Crystal; Theory; Work of separation without relaxation [J/m²]
Ni(100)/PtSe2 monolayer; ML-r2SCAN+rVV10; 1.83
NbN(100)/SnS monolayer; ML-r2SCAN+rVV10; 1.60